a TiAl3/O-terminated diamond(100) Schottky junction was studied in ML-r²SCAN, where its interfacial energy equals -4.26 J m⁻².

Within ML-r²SCAN, IrGa on AlGaAs2(001) is found to have an interfacial energy of 0.73 J m⁻².

Within ML-r²SCAN, a HfW2/BP(001) Schottky junction is found to have an interfacial energy of 1.17 J m⁻².

Within ML-r²SCAN, a Mg2Au/Cd2SeTe(001) Schottky junction is found to have an interfacial energy of -0.18 J m⁻².

a MgLa/CdSe(10-10) Schottky junction was studied in ML-r²SCAN, where its interfacial energy equals -2.60 J m⁻².

Within ML-r²SCAN, a HfW2/Si(111) Schottky junction is found to have an interfacial energy of 0.26 J m⁻².

Within ML-r²SCAN, an Yb/ZnTe(001) Schottky junction is found to have an interfacial energy of -3.10 J m⁻².

Within ML-r²SCAN, a ZrN/GaP(110) Schottky junction is found to have an interfacial energy of 1.56 J m⁻².

a TiGa3/AlP(001) Schottky junction was studied in ML-r²SCAN, where its interfacial energy equals 1.09 J m⁻².

Within ML-r²SCAN, a Nb3Os/AlN(000-1) Schottky junction is found to have an interfacial energy of 2.54 J m⁻².

a VB2/Ga2AsP(001) Schottky junction was studied in ML-r²SCAN, where its interfacial energy equals 1.74 J m⁻².

Within ML-r²SCAN, a Pt3Zn/GaAs(100) Schottky junction is found to have an interfacial energy of 0.25 J m⁻².